Machine-learning estimates, not calculations

Calculations on diffusion of interstitial bromine in bixbyite scandium sesquioxide (+1 charge state) with ML-estimated r2SCAN meta-GGA yield a migration barrier of 1.57 eV. With ML-HSE06 hybrid DFT, we obtain for a copper-on-hafnium substitution adjacent to a magnesium-on-hafnium substitution in baddeleyite-type hafnium(IV) oxide an E$_{bind}$ (energy cost of separating the pair) for (Cu$_\text{Hf}$-Mg$_\text{Hf}$)′ from Cu$_\text{Hf}$′ + Mg$_\text{Hf}^{×}$ of 1.18 eV. Calculations on a carbon interstitial adjacent to vanadium at an interstitial site in carbon [Fd-3m, #227] with ML-predicted HSE06 hybrid DFT (remark: shallow levels aren't counted) yield a (0/-1) CTL above the VBM of 4.28 eV. Calculations on Be migration by the vacancy mechanism in ZnTe [F-43m] (zinc-blende, on Zn's site, paired with a vacancy of Zn, charge -2) with ML-predicted HSE06 hybrid DFT yield a migration barrier of 1.48 eV. With ML-predicted HSE06 hybrid DFT, we obtain for a silver-on-aluminum substitution adjacent to an arsenic monovacancy in zinc-blende aluminium arsenide [F-43m, #216] an E$_{bind}$ (energy cost of separating the pair) for Fermi energy at the conduction band edge of 0.63 eV. With estimated HSE06 hybrid DFT, we obtain for lithium at an interstitial site adjacent to oxygen at an interstitial site in α-gallium mononitride (remark: shallow levels aren't counted) a (+1/-1) CTL above the VBM of 2.14 eV. With ML-HSE06 hybrid DFT, we obtain for an indium-on-germanium substitution adjacent to an indium-on-germanium substitution in zinc-blende Si$_{0.5}$Ge$_{0.5}$ (ordered arrangement of the alloy atoms) an E$_{bind}$ (energy cost of separating the pair) for (In$_\text{Ge}$-In$_\text{Ge}$)′′ from In$_\text{Ge}$′ + In$_\text{Ge}$′ of -0.35 eV. With estimated HSE06 hybrid DFT, we obtain for N migration by the vacancy mechanism in SiC [P63mc] (4H, on Si's site, paired with a vacancy of Si, charge +3) a migration barrier of 6.69 eV. With ML-HSE06 hybrid DFT, we obtain for a phosphorus-on-gallium substitution adjacent to a silicon-on-gallium substitution in β-gallium sesquioxide (remark: shallow levels aren't counted) a (+3/+1) CTL below the CBM of 0.83 eV. Calculations on Be on Hf's site next to Sr on Hf's site in HfZrO4 [Pc] (an ordered alloy) with ML-estimated HSE06 hybrid DFT (remark: shallow levels aren't counted) yield a (-2/-4) CTL above the VBM of 2.11 eV. With surrogate r2SCAN meta-GGA, we obtain for migration of the I$_\text{Al}$–V$_\text{Al}$ pair in fcc aluminium a migration barrier of 1.08 eV. Calculations on an iron-on-aluminum substitution adjacent to a manganese-on-aluminum substitution in α-aluminum(III) oxide [R-3c, #167] with ML-estimated HSE06 hybrid DFT yield an E$_{bind}$ (energy cost of separating the pair) for neutral pair from neutral constituents of 0.34 eV. With ML-predicted HSE06 hybrid DFT, we obtain for diffusion of interstitial chromium in rutile titanium(IV) oxide (+2 charge state) a migration barrier of 1.6 eV. With ML-predicted HSE06 hybrid DFT, we obtain for substitutional nitrogen adjacent to vanadium at an interstitial site in diamond cubic elemental silicon [Fd-3m, #227] an E$_{bind}$ (energy cost of separating the pair) for (N$_\text{Si}$-vanadium$_\text{i}$)$^{•}$ from N$_\text{Si}^{×}$ + vanadium$_\text{i}^{•}$ of 1.89 eV. With ML-HSE06 hybrid DFT, we obtain for a strontium-on-aluminum substitution adjacent to an aluminum monovacancy in wurtzite aluminium nitride an E$_{bind}$ (energy cost of separating the pair) for (Sr$_\text{Al}$-V$_\text{Al}$)$^{×}$ from Sr$_\text{Al}^{×}$ + V$_\text{Al}^{×}$ of 2.05 eV. Calculations on an arsenic-on-oxygen substitution adjacent to lithium at an interstitial site in α-quartz silicon(IV) oxide with ML-estimated HSE06 hybrid DFT yield an E$_{bind}$ (energy cost of separating the pair) for (As$_\text{O}$-Li$_\text{i}$)$^{×}$ from As$_\text{O}$′ + Li$_\text{i}^{•}$ of 1.65 eV. With ML-HSE06 hybrid DFT, we obtain for a barium-on-zirconium substitution adjacent to a tungsten-on-zirconium substitution in baddeleyite (zirconium(IV) oxide) (remark: shallow levels aren't counted) a (-1/-2) CTL above the VBM of 3.99 eV. With surrogate HSE06 hybrid DFT, we obtain for chromium at an interstitial site adjacent to manganese at an interstitial site in wurtzite zinc monoxide an E$_{bind}$ (energy cost of separating the pair) for (Cr$_\text{i}$-Mn$_\text{i}$)$^{••}$ from Cr$_\text{i}^{•}$ + Mn$_\text{i}^{•}$ of 0.27 eV. With surrogate HSE06 hybrid DFT, we obtain for an indium-on-boron substitution adjacent to vanadium at an interstitial site in boron nitride [F-43m, #216] (remark: shallow levels aren't counted) a (+2/+1) CTL above the VBM of 2.91 eV. With ML-estimated HSE06 hybrid DFT, we obtain for C on Si's site next to Y on Hf's site in HfSiO4 [I41/amd] an E$_{bind}$ (energy cost of separating the pair) for (C$_\text{Si}$-Y$_\text{Hf}$)$^{•}$ from C$_\text{Si}^{••}$ + Y$_\text{Hf}$′ of 1.16 eV. Calculations on chromium at an interstitial site adjacent to fluorine at an interstitial site in zinc-blende gallium monoarsenide [F-43m, #216] with ML-estimated HSE06 hybrid DFT yield an E$_{bind}$ (energy cost of separating the pair) for (Cr$_\text{i}$-F$_\text{i}$)$^{•}$ from Cr$_\text{i}^{••}$ + F$_\text{i}$′ of 0.95 eV. With estimated HSE06 hybrid DFT, we obtain for a selenium-on-phosphorus substitution adjacent to a tin-on-gallium substitution in 3C-gallium monophosphide an E$_{bind}$ (energy cost of separating the pair) for (Se$_\text{P}$-Sn$_\text{Ga}$)$^{••}$ from Se$_\text{P}^{•}$ + Sn$_\text{Ga}^{•}$ of -0.57 eV. Calculations on a tin-on-tungsten substitution adjacent to a sulfur interstitial in 2H-tungsten(IV) sulfide [P6$_3$/mmc, #194] with ML-HSE06 hybrid DFT yield an E$_{bind}$ (energy cost of separating the pair) for (Sn$_\text{W}$-S$_\text{i}$)′ from Sn$_\text{W}$′ + S$_\text{i}^{×}$ of 0.24 eV. Calculations on a beryllium-on-zinc substitution adjacent to a titanium-on-zinc substitution in indium gallium zinc oxide [P2/m, #10] (ordered arrangement of the alloy atoms) with ML-estimated HSE06 hybrid DFT yield an E$_{bind}$ (energy cost of separating the pair) for Fermi energy at mid-gap of 0.17 eV. With ML-predicted HSE06 hybrid DFT, we obtain for Ba on Sn's site next to interstitial F in rutile SnO2 [P42/mnm] (remark: shallow levels aren't counted) a (-1/-2) CTL above the VBM of 1.67 eV. With estimated r2SCAN meta-GGA, we obtain for diffusion of interstitial chromium in zinc-blende ZnSe (+2 charge state) a migration barrier of 0.68 eV. Calculations on a germanium-on-indium substitution adjacent to a niobium-on-indium substitution in CuAu-I ordered In$_{0.5}$Ga$_{0.5}$As (ordered arrangement of the alloy atoms) with ML-estimated HSE06 hybrid DFT yield an E$_{bind}$ (energy cost of separating the pair) for (Ge$_\text{In}$-Nb$_\text{In}$)$^{•}$ from Ge$_\text{In}^{•}$ + Nb$_\text{In}^{×}$ of 0.01 eV. With estimated HSE06 hybrid DFT, we obtain for diffusion of interstitial gold in fluorite-type calcium difluoride (+1 charge state) a migration barrier of 1.34 eV. Calculations on migration of the Ag$_\text{Si}$–V$_\text{Si}$ pair in orthorhombic nickel monosilicide with estimated r2SCAN meta-GGA yield a migration barrier of 1.81 eV. Calculations on Al on Ge's site next to Si on O's site in rutile GeO2 [P42/mnm] with surrogate HSE06 hybrid DFT yield an E$_{bind}$ (energy cost of separating the pair) for (Al$_\text{Ge}$-Si$_\text{O}$)′ from Al$_\text{Ge}$′ + Si$_\text{O}^{×}$ of -0.19 eV. With ML-estimated r2SCAN meta-GGA, we obtain for diffusion of interstitial zirconium in hexagonal lanthanum sesquioxide (+2 charge state) a migration barrier of 1.59 eV.